Estimated by a model fitted to DFT

[surrogate HSE06] InGaZnO4 in P2/m, one F atom in an interstitial position paired with one Mn atom in place of a host Zn atom at nearest-neighbour distance, an ordered alloy: fixed-charge binding energy (q = -1) = 0.17 eV
[surrogate HSE06] zinc-blende ZnS, complex of substitutional arsenic on the zinc sublattice and substitutional lutetium on the zinc sublattice: charge-neutral pair binding energy = 1.88 eV
[estimated HSE06] zinc-blende GaAs, Ag_Ga-W_Ga complex: Fermi-level-dependent binding energy at the conduction band's bottom = 0.27 eV
[ML-HSE06] diamond cubic Si in Fd-3m, nearest-neighbour configuration of substitutional C on the Si site and Sc at a site normally held by Si: binding energy in the neutral charge state = 0.91 eV